Output of a DFT surrogate for known or invented materials (not first-principles results)

ML-r2SCAN predicts that Sr2GeS3 [Immm] has an electron density of states mass of 1.56 m_e.

ML-r2SCAN predicts that Pt2IrTa5Ba8S4 [No. 25] has an interband ε2 (2 eV) of 10.0.